Estimated by a model fitted to DFT

Crystal, Symmetry, System, Method, Remark, Result
monoclinic HfO2, P21/c, Ni at an interstitial site directly beside one S atom in place of a host O atom, ML-predicted HSE06, shallow levels aren't counted, +6/+4 level relative to the VBM 1.02 eV
4H-SiC, P63mc, complex of As in place of one C atom and a C vacancy, ML-estimated HSE06, shallow levels aren't counted, transition level for +3/+2 relative to the VBM 1.08 eV